Surrogate-model predictions (not first-principles results):

| Formula | Functional | Remark | Formation energy E_f [eV per atom] |
|---|---|---|---|
| S-Sb-Ga glass (42 at.% Sb and 11 at.% Ga, balance S) | ML-r²SCAN+D3 | a learned potential made the glass | -0.27 |
| S-Sb-Ga glass (39 at.% Sb and 14 at.% Ga, balance S) | ML-r²SCAN+D3 | a learned potential made the glass | -0.30 |